Task: estimate the ML-r2SCAN+rVV10 result for non-crystalline C<sub>0.64</sub>B<sub>0.3</sub>N<sub>0.06</sub> (density 2.743 g/cm³) (remark: a learned potential made the glass).
Answer: tensile modulus 435 GPa